Machine-learning estimates, not calculations

| compound | method | remark | W_sep [J/m2] |
|---|---|---|---|
| Fm-3m ZrN(100) on a Pm-3m SrTiO3(110) substrate | estimated r2SCAN+rVV10 | this method failed a lab check: work of separation | 1.83 |
| P-3m1 MgCl2(0001) on a P-3m1 Hf2N2S(01-11) substrate | estimated r2SCAN+rVV10 | - | 0.22 |
| Tl(0001) deposited on anti-rutile-structured Ti2N(101) | estimated r2SCAN+rVV10 | this method has passed no lab check, and failed one on pairs that react | 1.82 |
| Pm-3m Cu3Au(100) on P4/mmm CuAu(110) | estimated r2SCAN+rVV10 | - | 3.53 |
| Sc(0001) deposited on HfO2(110) (polar orthorhombic hafnia type) | estimated r2SCAN+rVV10 | this method failed a lab check: a work of adhesion's change between two substrates | 2.32 |
| Fm-3m Au(100) on a Pm-3m LaZn(100) substrate | estimated r2SCAN+rVV10 | - | 3.22 |
| Fm-3m NiSi2(110) on an I4/mcm Cr5B3(101) substrate | estimated r2SCAN+rVV10 | - | 3.86 |
| P-3m1 HfTe2(0001) on a R-3m Ti5Al2C3(0001) substrate | estimated r2SCAN+rVV10 | - | 1.89 |
| Pm-3m Sc3InN(110) on R-3m KNdS2(10-14) | estimated r2SCAN+rVV10 | this method failed a lab check: work of separation | 1.1 |
| P3121 BaZnO2(01-12) on a P4/nmm AcOCl(001) substrate | estimated r2SCAN+rVV10 | - | 0.94 |
| Fm-3m Be2C(111) on a Fm-3m ZrO2(111) substrate | estimated r2SCAN+rVV10 | - | 0.94 |
| P-6m2 NbN(10-10) on a P4/mmm FePt(100) substrate | estimated r2SCAN+rVV10 | - | 2.89 |
| Pmmn Cu3Al(001) on a F-43m InAs(111)A substrate | estimated r2SCAN+rVV10 | this method failed a lab check: work of separation | 1.36 |
| Pnma MoGe2(101) on an I-43d Sc4C3(110) substrate | estimated r2SCAN+rVV10 | this method failed a lab check: work of separation | 2.69 |
| Fm-3m Pt(111) on a Pm-3m Pd3Sn(100) substrate | estimated r2SCAN+rVV10 | - | 3.63 |
| Cmm2 V2MoO8(010) on a Fm-3m AgBr(110) substrate | estimated r2SCAN+rVV10 | - | 0.87 |
| C2/c SrGa4O7(100) on a R-3m Ba3P2O8(0001) substrate | estimated r2SCAN+rVV10 | - | 1.4 |
| Pm-3m TbZn(111) on Pm-3m YbPd(110) | estimated r2SCAN+rVV10 | - | 2.17 |
| Pm-3m LiTl(100) on a P-3m1 CaCd2Sb2(10-11) substrate | estimated r2SCAN+rVV10 | this method failed a lab check: work of separation | 0.84 |
| P63/mmc Sr(10-11) on a Fm-3m ScSb(100) substrate | estimated r2SCAN+rVV10 | - | 1.16 |
| F-43m AlAs(100) on a P3121 Te(10-10) substrate | estimated r2SCAN+rVV10 | - | 1.04 |
| P-3m1 Ta2C(0001) on a R-3c Al2O3(0001) substrate | estimated r2SCAN+rVV10 | this method failed a lab check: work of separation | 1.55 |
| P63/mmc VP(10-10) on a Pa-3 RuTe2(110) substrate | estimated r2SCAN+rVV10 | this method failed a lab check: work of separation | 1.69 |
| Fdd2 PdF4(110) on an I41/a SrMoO4(101) substrate | estimated r2SCAN+rVV10 | - | 0.72 |